# Surrogate-model predictions for known or invented materials (not simulated directly)

monoclinic AlBaCl₅ (P2₁/c) by ML-DFT-r2SCAN → valence-band density-of-states effective mass 8 m_e